# Learned estimates of DFT results for possibly hypothetical materials

Calculations on a-SiO2/(Pb,Sr)O_x/a-HfO2 (Pb:Sr = 50:50 in the interlayer) with ML-r2SCAN (remark: a learned potential made the glass; this method failed a lab check; the HfO2 is largely crystalline) yield a threshold shift of -1.103 V. With ML-r2SCAN, we obtain for TiNbN3 (P63/mmc) a formation energy of -1.17 eV per atom. With ML-r2SCAN+rVV10, we obtain for InSiSe3(0001) (R-3) an ionization energy of 6.14 eV. Calculations on Ba2CeSbO6 (Cm) (calculated at 300 K) with ML-r2SCAN yield an isotopically pure lattice thermal conductivity of 1.48 W/(m K).